Rough figures, taken from calculations and perturbed at random

According to approximate HSE06 hybrid DFT, N on O's site next to Ta on Hf's site in HfO2 (Pca21) (remark: some electrons of N_O–Ta_Hf(-3) may be the host's own) has a binding energy (positive if they attract) (N_O(-1) + Ta_Hf(-2) → N_O–Ta_Hf(-3)) of -0.04 eV.
At the approximate HSE06 hybrid DFT level, Ca replacing La adjacent to Mg replacing Al in rhombohedral LaAlO3 (remark: the host may rearrange around Ca_La–Mg_Al(+2)) shows a binding energy (positive if they attract) (Ca_La(+1) + Mg_Al(+1) → Ca_La–Mg_Al(+2)) of 0.67 eV.
According to approximate HSE06 hybrid DFT, a vacant O site adjacent to a H interstitial in rutile GeO2 has a binding energy (positive if they attract) (v_O(+2) + H_i(+1) → v_O–H_i(+3)) of -0.49 eV.
According to approximate HSE06 hybrid DFT, Ga on Al's site next to Zn on Al's site in α-Al2O3 (R-3c) (remark: some electrons of Ga_Al–Zn_Al(-3) may be the host's own; some electrons of Ga_Al(-2) may be the host's own) has a binding energy (positive if they attract) (Ga_Al(-2) + Zn_Al(-1) → Ga_Al–Zn_Al(-3)) of -0.57 eV.